ML-r2SCAN meta-GGA gives La₁₀Th₆V₁₅Ge₉N₁₉ (No. 166) a bulk modulus of 136 GPa.